Surrogate-model predictions

Calculations on Pmmn Cu3Al (100) on Pnma NiSi (011) with ML-r2SCAN+rVV10 yield a work per unit area to separate the interface into two free surfaces of 2.83 J/m². Calculations on Fm-3m TaN(100) on Pm-3m ZrIr3(100) with ML-r2SCAN+rVV10 yield a work per unit area to separate the interface into two free surfaces of 4.46 J/m². With ML-r2SCAN+rVV10, we obtain for the Li (110)–ZnGa2O4 (001) interface (remark: this method failed a lab check: a work of adhesion's change between two substrates) a reversible work per unit area to separate the interface into two free surfaces of 2.09 J/m². With ML-r2SCAN+rVV10, we obtain for P4/nmm Ta2Se (001) on Pm-3m Na3OCl (100) (remark: this method failed a lab check: work of separation) a work per unit area to separate the interface into two free surfaces of 0.45 J/m². Calculations on Fm-3m Ag (100) on P-6m2 WN (0001) with ML-r2SCAN+rVV10 yield a work per unit area to separate the interface into two free surfaces of 3.27 J/m². With ML-r2SCAN+rVV10, we obtain for Fd-3m LaPt2 (111) on Fm-3m Co2FeAl (110) a work per unit area to separate the interface into two free surfaces of 2.83 J/m². With ML-r2SCAN+rVV10, we obtain for P6_3mc AlN (10-10) on Fddd Ag2SeO4 (001) a work per unit area to separate the interface into two free surfaces of 1.92 J/m². Calculations on Pm-3m TbHg (100) on Pm-3m Sc3InN (110) with ML-r2SCAN+rVV10 yield a work per unit area to separate the interface into two free surfaces of 2.45 J/m².